crystal & symmetry & case & method & remark & result \\
\hline
LaGaO3 & Pnma & Nd on La's site, in the growth that favours it most & ML-r2SCAN with HSE06 band edges & further charges may be stable & defect formation energy with EF halfway between the VBM and CBM 0.13 eV \\
lanthanum diarsenide & P2₁/c & Ta_As, in the growth that favours it most & ML-r2SCAN+rVV10 with HSE06 band edges & further charges may be stable & defect formation energy with EF halfway between the VBM and CBM 3.84 eV \\
Ra₅Si₂N₆ & P2₁2₁2₁ & Na_Ra & an ML model of the study of a defect (r2SCAN, against HSE06's band edges, with one trapped carrier's self-interaction removed) & further charges may be stable & E_f(defect) at EF = (EV + EC)/2 for the most favorable chemical potentials 1.07 eV \\
lead zirconate & Pbam & Naᵢ & an ML model of the study of a defect (r2SCAN, against HSE06's band edges) & further charges may be stable & E_f(defect) at EF = (EV + EC)/2 for the most favorable chemical potentials 1.63 eV \\